Estimates, from a fitted model

# ML-estimated atomic volume [Å³/atom]; ML-estimated Debye characteristic temperature [K]; ML-estimated linear thermal expansion coefficient [10⁻⁶/K]; ML-estimated enthalpy of formation [eV/atom]; ML-estimated bulk modulus B [GPa]
GePd3: 14.4 297 14.0 -0.49 176
C4H7ClMnBO: 10.8 322 20.5 -0.48 21.5
Ba5Ga8Ca4O21: 14.6 390 10.7 -2.7 100
FeMnF6 (R-3): 12.8 352 23.4 -2.7 17.6
O3TlB: 11.4 350 8.7 -1.7 128
Mg0.2Zn0.8WO4: 11.2 384 8.5 -2.2 154
PdLa7Br12 (R-3): 34 157 23.1 -2.0 23.6
TbZnAl5O10: 10.2 688 6.3 -3.4 195